Values estimated by a neural network for known or invented materials.

[ML-r2SCAN] Dy₃Cd₄As₉Pt₈ [F4̄3m, cubic]: reflectance R(λ_dip) = 40.7 %